Estimates for ideal, clean interfaces

We ran ML-estimated r2SCAN+rVV10 on P6/mmm TiB2(10-11) on Pnma GdAlO3(001) (remark: this method failed a lab check: work of separation) and found that its interfacial work of separation is 2.07 J m⁻². When the YRh2(110)/NbAs(001) interface is calculated with ML-estimated r2SCAN+rVV10, the interfacial work of separation is 4.18 J m⁻². When the Tb2O2Te(102)/ThCu2P2(10-11) interface is calculated with ML-estimated r2SCAN+rVV10, the interfacial work of separation is 1.13 J m⁻². We ran ML-estimated r2SCAN+rVV10 on P42/mnm FeGa3(101) on Fdd2 Ba3P4(100) and found that its interfacial work of separation is 1.7 J m⁻².